Mo(110) in contact with TaC(001) (rock salt type) | ML-r²SCAN+rVV10 (remark: this method failed a lab check) | wetting angle θ 83 °
Ir(001) in contact with Ti-terminated Ti3SiC2(0001) (312 MAX type) | ML-r²SCAN+rVV10 (remark: this method failed a lab check) | wetting angle θ 19 °
In(101) in contact with VC(001) (rock salt type) | ML-r²SCAN+rVV10 (remark: this method failed a lab check) | wetting angle θ 0 °
Au(111) in contact with Nb-terminated Nb2AlC(0001) (211 MAX type) | ML-r²SCAN+rVV10 (remark: this method failed a lab check) | wetting angle θ 0 °
Pt(001) on YB-ended YB2(11−21) (aluminium diboride structure) | ML-r²SCAN+rVV10 (remark: this method failed a lab check) | wetting angle θ 16 °
Na(110) in contact with TiSi2(001) (C49 structure) | ML-r²SCAN+rVV10 (remark: this method failed a lab check) | wetting angle θ 0 °
Cd(0001) in contact with KCl(110) (rock salt type) | ML-r²SCAN+rVV10 (remark: this method failed a lab check) | wetting angle θ 109 °
Au(001) on Sn-ended CaSnO3(010) (orthorhombic perovskite structure) | ML-r²SCAN+rVV10 (remark: this method failed a lab check) | wetting angle θ 96 °
Cr(110) in contact with MoB(110) (α-MoB type) | ML-r²SCAN+rVV10 (remark: this method failed a lab check) | wetting angle θ 69 °
Ta(110) on LaPO4(010) (monazite structure) | ML-r²SCAN+rVV10 (remark: this method failed a lab check) | wetting angle θ 131 °
Ni(111) in contact with YAlO3(010) (orthorhombic perovskite type) | ML-r²SCAN+rVV10 (remark: this method failed a lab check) | wetting angle θ 99 °
Nb(110) in contact with WB(112) (α-MoB type) | ML-r²SCAN+rVV10 (remark: this method failed a lab check) | wetting angle θ 19 °
Rh(001) in contact with Ta2B(101) (CuAl2 type) | ML-r²SCAN+rVV10 (remark: this method failed a lab check) | wetting angle θ 26 °
Cu(111) in contact with Pt2Si(101) (ThH2 type) | ML-r²SCAN+rVV10 (remark: this method failed a lab check) | wetting angle θ 55 °
Os(0001) in contact with C(001) (diamond structure) | ML-r²SCAN+rVV10 (remark: this method failed a lab check) | wetting angle θ 82 °
Ni(001) on ZrSi2(111) (C49 structure) | ML-r²SCAN+rVV10 (remark: this method failed a lab check) | wetting angle θ 65 °